Machine-learning estimates, not calculations

* sapphire (aluminium oxide), lithium–calcium complex (Li_Al–Ca_Al): surrogate hybrid DFT (HSE06) (remark: shallow levels aren't counted) Ec − ε(0/−) 6.7 eV
* hafnon (hafnium orthosilicate), magnesium–fluorine complex (Mg_Si–F_O): ML-estimated hybrid DFT (HSE06) (remark: shallow levels aren't counted) Ec − ε(2+/+) 6.8 eV
* silicon, manganese–manganese complex (Mn_i–Mn_i): estimated hybrid DFT (HSE06) (remark: shallow levels aren't counted) Ec − ε(2+/+) 0.45 eV
* β-Si3N4 (space group P63/m), Ba on Si's site next to interstitial C: ML-predicted hybrid DFT (HSE06) (remark: shallow levels aren't counted) Ec − ε(+/0) 4.53 eV
* α-quartz germanium oxide, potassium–zirconium complex (K_i–Zr_Ge): ML-hybrid DFT (HSE06) (remark: shallow levels aren't counted) Ec − ε(+/−) 0.66 eV
* diamond (carbon), nickel–beryllium complex (Ni_i–Be_i): ML-hybrid DFT (HSE06) (remark: shallow levels aren't counted) Ec − ε(0/−) 0.57 eV
* hexagonal boron nitride, substitutional Cu on the B site paired with N on the B site: ML-estimated hybrid DFT (HSE06) (remark: shallow levels aren't counted) Ec − ε(−/2−) 1.32 eV
* zircon-type ZrSiO4, potassium–carbon complex (K_i–C_O): ML-estimated hybrid DFT (HSE06) (remark: shallow levels aren't counted) Ec − ε(0/−) 3.04 eV